Estimates for ideal, clean interfaces

When orthorhombic ZrSi(010)/cubic Ir₃Ge₇(100) is calculated with ML-predicted r2SCAN+rVV10, the work of separation per unit area is 2.3 J m-2.
When Fm-3m YH2(111) on Pm-3m TiTc(111) is calculated with ML-predicted r2SCAN+rVV10, the work of separation per unit area is 2.4 J m-2.
When P-4m2 CdZnTe2(100) [zincblende (110)] on I4/mmm Ba2ZnN2(110) is calculated with ML-predicted r2SCAN+rVV10, the work of separation per unit area is 0.72 J m-2.
When cubic SmRh(110)/cubic LaSn₃(100) is calculated with ML-predicted r2SCAN+rVV10, the work of separation per unit area is 2.16 J m-2.